Read every value below as a machine-learned estimate of what the stated method would give, not as a calculation or measurement. Some random noise has been added.

The estimated HSE06 prediction for the neutral-state binding energy of La on the Zn sublattice adjacent to substitutional Zr on the Zn site in zinc-blende ZnS is -0.2 eV.
Our estimated HSE06 estimate of the total binding energy for the C3AsV complex in Ge (remark: all defects neutral) is 2.1 eV.
At the estimated HSE06 level, the neutral binding energy (referenced to the two isolated neutral defects, positive if pairing is favoured) for a single Ru interstitial with O at an interstitial site as its nearest neighbour in germanium is about 0.2 eV.
Estimated overall binding energy for the Mg2Bi2V cluster in Ge (remark: all defects neutral) (estimated HSE06): 6.0 eV.
With the estimated HSE06 functional, the neutral binding energy (referenced to the two isolated neutral defects, positive if pairing is favoured) for the Re_Sn substitutional defect adjacent to Br on the O sublattice in litharge-type SnO works out to 0.84 eV.
Going by estimated r2SCAN, the relaxed separation work for ZrO2(101) (tetragonal zirconia structure) coated with Ir(111), with an amount of Si equivalent to 0.71 ML at the boundary (remark: not checked against measurements) should be 1.2 J/m².
Using estimated HSE06, we find that the sequential binding energy (energy with which the preformed neutral cluster holds one further neutral interstitial) for the defect in germanium made by adding an extra F atom between lattice sites to a complex of one vacancy and one N on adjoining lattice sites is about 2.2 eV.
For F occupying one O site and In substituting for La on neighbouring sites in La2O3 (P-3m1), the pair binding strength (energy by which the neutral pair lies below its separate neutral constituents) expected from estimated HSE06 is 0.9 eV.
At the estimated r2SCAN+rVV10 level, the work of separation after relaxation for Re(0001) on ZnO(10-10) (wurtzite structure) with O at an areal density of 13.9 nm^-2 trapped beneath the film (remark: this method failed a lab check: a work of adhesion's change between two substrates) is 0.8 J/m2.
